A fitted model's guesses for possibly hypothetical materials (not first-principles results)

We ran ML-r²SCAN+rVV10 on WRe15Bi8Cu8 (space group No. 5) and found that its G is 38 GPa.

We ran ML-r²SCAN on Y3GaMo2O12 (space group No. 15) and found that its G is 50 GPa.

We ran ML-r²SCAN+U on CaSc3Cu8Si4O24 (space group No. 1) and found that its G is 71 GPa.

When CaMg2WN4 (space group No. 31) is calculated with ML-r²SCAN, the G is 49 GPa.

When CrMnGaN (space group P-3m1) is calculated with ML-r²SCAN, the G is 93 GPa.

When Sc2GeSe (space group No. 166) is calculated with ML-r²SCAN+rVV10, the G is 51 GPa.

When Pd2Cu4Te11 (space group No. 164) is calculated with ML-r²SCAN+rVV10, the G is 24 GPa.

When Ba8LaAu4 (space group No. 12) is calculated with ML-r²SCAN, the G is 6 GPa.